Estimates, from a fitted model

# ML-estimated thermal conductivity λ [W/(cm K)]; ML-estimated modulus of elasticity [gigapascals]
Sn15NaBa2P21 0.0163 73
Bi2MgS4 0.0101 51
NiBi0.8Sb0.2 0.328 120
RhBiO3 0.0380 160
Ni0.2Rh0.8 0.85 330
PdTa4K6Se14 0.0070 28
Sm0.12Sb3.88Te3 0.0075 50
ordered SrSi0.25Sn0.75 0.0292 59